A fitted model's guesses (not calculations)

Calculations on AlN (11-20)/PbI2 (0001) [4H polytype] with ML-r2SCAN+rVV10 (remark: this method failed a lab check) yield an interface separation energy of 0.3 J/m².